1. amorphous In32Sn51Se17: ML-r2SCAN+rVV10 (remark: a learned potential made the glass) density 6.11 g/cm³
2. As2Se3(010) grown on Bi2TeO6(110): ML-r2SCAN+rVV10 with HSE06 band edges valence offset (film less substrate) 1.68 eV
3. InTaO4 (C2/m), calculated at 300 K: ML-r²SCAN isotopically pure lattice thermal conductivity 6.9 W/(m K)
4. AlTi3Cl2 (Imm2): ML-r²SCAN resistivity at 300 K 86 μΩ cm
5. BaTiO3/BaZr0.5Sn0.5O3 heterostructure on SrHf0.25Ti0.75O3(001): an ML model of a dielectric-dependent hybrid+SOC (remark: this method failed a lab check) hole barrier from the first layer into the second 0.86 eV
6. Ti15CrN16 (Im-3m): ML-r²SCAN formation energy -1.87 eV per atom
7. pyrochlore Bi2Os2O7(100) surface: ML-r²SCAN work function 4.34 eV
8. β-AlGaO3/β-Al0.5In0.5GaO3 heterostructure on β-Al0.5In0.5GaO3(−201): an ML model of a dielectric-dependent hybrid+SOC (remark: this method failed a lab check) electron barrier from the first layer into the second -0.54 eV